interface of InxGa1−xAs (x = 0.4375) with GaAs1−xPx (x = 0.0625), strained to InP (001) | ML-HSE06+SOC (remark: this method failed a lab check) | conduction band discontinuity ΔEc (positive if higher in GaAs0.9375P0.0625) 0.23 eV
melilite-type Ca2Ga2GeO7 | ML-r2SCAN | effective mass of electrons 0.41 m_e
HgMoO4 (C2/m), O vacancy | an ML model of the study of a defect (r2SCAN, against HSE06's band edges) (remark: further charges may be stable) | defect formation energy at mid-gap under the most favorable growth conditions 1.19 eV
P42/mnm IrO2(100)/I41/amd HfSiO4(100) | ML-r2SCAN+rVV10 with HSE06 band edges (remark: this method failed a lab check) | φBn 3.99 eV
Nb3Pb on amorphous HfO2 | ML-r2SCAN (remark: a learned potential made the glass) | unrelaxed W_sep 1.03 J m-2
Cs2AgZrOF5 (#107) | ML-r2SCAN | predicted energy gap 3.48 eV
VIr3 on InAlP2(001) | ML-r2SCAN with HSE06 band edges (remark: this method failed a lab check) | φBn 1.06 eV
Nb-Rh-Ir compound Nb14RhIr (#65), (110) surface | ML-r2SCAN | work function 3.87 eV
interface of GaAs1−xPx (x = 0.5) with InxGa1−xAs (x = 0.8125), strained to In0.4375Al0.5625As0.375P0.625 (001) | ML-HSE06+SOC (remark: this method failed a lab check) | conduction band discontinuity ΔEc (positive if higher in In0.8125Ga0.1875As) -0.74 eV
rubidium silver hafnium selenide (Rb2Ag2HfSe4) (#12) | ML-r2SCAN+rVV10 | heat of formation -1.11 eV/atom
Pm-3m LaSn3(100)/P63mc BeO(11-20) | ML-r2SCAN+rVV10 with HSE06 band edges (remark: this method failed a lab check) | φBn 4.39 eV
melt-quenched amorphous Si–Ti–O–N (32.2 at.% Si, 2.4 at.% Ti, 57.5 at.% O and 7.8 at.% N) | ML-r2SCAN (remark: a learned potential made the glass) | energy of formation (E_form) -2.65 eV/atom
crystalline Zr3TiN4/a-Al2O3, with 4.5 interfacial O atoms per nm² | ML-r2SCAN (remark: a learned potential made the glass) | unrelaxed W_sep 4.34 J m-2
Ca2Mn3CuGe4 (P-4m2) | ML-r2SCAN | heat of formation -0.45 eV/atom
Ba2Au3Al5 (Cmc21) | ML-r2SCAN | plasma energy 3.08 eV
strontium yttrium palladium oxide (SrY2PdO6) (#14), Sr-on-Y antisite (Sr_{Y}), in the growth that favours it most | ML-r2SCAN with HSE06 band edges (remark: further charges may be stable) | formation energy with the Fermi level at midgap 0.25 eV